# Machine-learning estimates for known or invented materials (not first-principles results)

ML-r²SCAN with HSE06 band edges run on rhombohedral Ag4TaNb3O12 (R3, rhombohedral), W atom occupying a Ta lattice site (remark: further charges may be stable) finished: ε(0/+) − E_v = 2.93 eV